Estimated by a model fitted to DFT

| crystal | symmetry | system | theory | result |
|---|---|---|---|---|
| 4H-SiC | P63mc | Sn on C's site next to interstitial Cr | surrogate HSE06 hybrid DFT | pairing energy ((Sn_C-Cr_i) (q = +2) formed from Sn_C (q = 0) + Cr_i (q = +2), isolated defects minus complex) 0.71 eV |
| molybdenite (MoS2) | P6_3/mmc | nearest-neighbor Fe_Mo–Se_S pair | ML-HSE06 hybrid DFT | pairing energy (E_F at midgap, isolated defects minus complex) -0.05 eV |
| HfZrO4 | Pc | nearest-neighbor Vac_Hf–Mn_i pair, compositionally ordered alloy | surrogate HSE06 hybrid DFT | pairing energy ((Vac_Hf-Mn_i) (q = 0) formed from Vac_Hf (q = -2) + Mn_i (q = +2), isolated defects minus complex) 5.54 eV |
| cuprite Cu2O | - | nearest-neighbor Cl_O–N_i pair | ML-HSE06 hybrid DFT | pairing energy (neutral defects, isolated defects minus complex) 1.19 eV |
| monoclinic ZrO2 | P2_1/c | nearest-neighbor La_Zr–Li_Zr pair | ML-HSE06 hybrid DFT | pairing energy ((La_Zr-Li_Zr) (q = -4) formed from La_Zr (q = -1) + Li_Zr (q = -3), isolated defects minus complex) -0.17 eV |
| alpha-quartz SiO2 | - | nearest-neighbor As_Si–Te_O pair | surrogate HSE06 hybrid DFT | pairing energy ((As_Si-Te_O) (q = -1) formed from As_Si (q = -1) + Te_O (q = 0), isolated defects minus complex) 1.43 eV |
| β-Si3N4 | - | nearest-neighbor Sn_Si–Y_Si pair | surrogate HSE06 hybrid DFT | pairing energy (E_F at the CBM, isolated defects minus complex) -2.77 eV |
| HfO2 | Pca21 | As on O's site next to Mg on Hf's site | ML-predicted HSE06 hybrid DFT | pairing energy (neutral defects, isolated defects minus complex) 4.08 eV |
| β-Ga2O3 | C2/m | Li on Ga's site next to Re on Ga's site | ML-predicted HSE06 hybrid DFT | pairing energy ((Li_Ga-Re_Ga) (q = +1) formed from Li_Ga (q = -1) + Re_Ga (q = +2), isolated defects minus complex) 2.3 eV |
| rutile GeO2 | P42/mnm | S on O's site next to Zr on Ge's site | ML-estimated HSE06 hybrid DFT | pairing energy ((S_O-Zr_Ge) (q = +2) formed from S_O (q = +2) + Zr_Ge (q = 0), isolated defects minus complex) 0.19 eV |
| α-Al2O3 | R-3c | nearest-neighbor Li_Al–Li_Al pair | ML-predicted HSE06 hybrid DFT | pairing energy ((Li_Al-Li_Al) (q = +1) formed from Li_Al (q = 0) + Li_Al (q = +1), isolated defects minus complex) 1.21 eV |
| wurtzite AlN | - | nearest-neighbor Mo_Al–Ni_Al pair | surrogate HSE06 hybrid DFT | pairing energy ((Mo_Al-Ni_Al) (q = -3) formed from Mo_Al (q = -1) + Ni_Al (q = -2), isolated defects minus complex) -0.14 eV |
| cubic diamond (C) | - | nearest-neighbor C_i–O_i pair | ML-HSE06 hybrid DFT | pairing energy (neutral defects, isolated defects minus complex) 3.45 eV |
| rock-salt MgO | - | nearest-neighbor C_O–Li_Mg pair | ML-estimated HSE06 hybrid DFT | pairing energy (E_F at the VBM, isolated defects minus complex) 3.15 eV |
| cubic In2O3 | - | nearest-neighbor Ti_In–W_In pair | ML-predicted HSE06 hybrid DFT | pairing energy (E_F at the CBM, isolated defects minus complex) -0.51 eV |
| h-BN | P6_3/mmc | nearest-neighbor N_B–Sc_B pair | surrogate HSE06 hybrid DFT | pairing energy ((N_B-Sc_B) (q = -1) formed from N_B (q = 0) + Sc_B (q = -1), isolated defects minus complex) 1.76 eV |
| 2H-WS2 | P63/mmc | Br on S's site next to In on W's site | ML-HSE06 hybrid DFT | pairing energy (E_F at the CBM, isolated defects minus complex) 1.12 eV |
| wurtzite GaN | - | nearest-neighbor Ge_Ga–Sr_Ga pair | ML-estimated HSE06 hybrid DFT | pairing energy (neutral defects, isolated defects minus complex) 3.11 eV |
| zinc-blende AlAs | F-43m | nearest-neighbor O_As–Cl_i pair | surrogate HSE06 hybrid DFT | pairing energy ((O_As-Cl_i) (q = 0) formed from O_As (q = +1) + Cl_i (q = -1), isolated defects minus complex) 1.96 eV |
| α-BeO | - | nearest-neighbor Ba_Be–K_i pair | surrogate HSE06 hybrid DFT | pairing energy (E_F at the CBM, isolated defects minus complex) 0.89 eV |
| ZrSiO4 | I4_1/amd | nearest-neighbor Ca_Si–Ca_Si pair | ML-estimated HSE06 hybrid DFT | pairing energy (neutral defects, isolated defects minus complex) 1.79 eV |
| zinc-blende SiGe | F-43m | nearest-neighbor Li_Si–N_i pair, compositionally ordered alloy | surrogate HSE06 hybrid DFT | pairing energy ((Li_Si-N_i) (q = +1) formed from Li_Si (q = 0) + N_i (q = +1), isolated defects minus complex) 1.31 eV |
| cubic Sc2O3 | Ia-3 | Be on Sc's site next to Na on Sc's site | surrogate HSE06 hybrid DFT | pairing energy ((Be_Sc-Na_Sc) (q = -2) formed from Be_Sc (q = 0) + Na_Sc (q = -2), isolated defects minus complex) 0.63 eV |
| romarchite (SnO) | - | nearest-neighbor C_O–Mo_Sn pair | ML-predicted HSE06 hybrid DFT | pairing energy (neutral defects, isolated defects minus complex) 0.5 eV |